Surrogate-model predictions for real and hypothetical materials (not simulated directly):

Ti2WO6 (space group P-421m), (201) face by ML-RPBE → E_ads(N) from RPBE 0.4 eV
ThAs (space group Fm-3m), (110) surface by an ML model of the study of adsorption in HSE06 (starting from r²SCAN's structures) → HSE06-calculated sulfur adsorption energy ΔE_S -2.4 eV
NbNi4As2 (space group P42/mnm), (211) face by an ML model of the study of adsorption in HSE06 (starting from r²SCAN's structures) → HSE06 adsorption energy of CH3 0.2 eV
Pt4Li (space group I4/m), (121) face by ML-RPBE → ΔE_OH* (RPBE) 0.5 eV